Machine-learning estimates (not first-principles results).

Q: What does ML-HSE give for Ag1 K1 O2 in Cmcm, no. 63?
A: The predicted least direct gap is 3.02 eV.

Task: estimate the ML-r²SCAN result for B4 O12 Tb3 Tl1 in R32, no. 155 (remark: 4f levels left out).
Answer: predicted least direct gap 2.63 eV

Q: What does ML-HSE give for BeZnTe2 in I-42d?
A: The predicted least direct gap is 2.82 eV.

Q: What does ML-HSE give for CaAgSeCl in Pnma?
A: The predicted least direct gap is 2.76 eV.

Q: What does ML-HSE give for As1 In1 S6 Te2 Zn8 in P-1, no. 2?
A: The predicted least direct gap is 1.91 eV.

Task: estimate the ML-HSE result for Ga2 Nb4 O11 in R-3c, no. 167.
Answer: predicted least direct gap 1.72 eV

Task: estimate the ML-r²SCAN result for Ir1 La1 S2 in P2_1/c, no. 14.
Answer: predicted least direct gap 0.79 eV

Q: What does ML-GW (G0W0@r2SCAN) give for Nb2Co2InSb in I-42d?
A: The predicted least direct gap is 0.98 eV.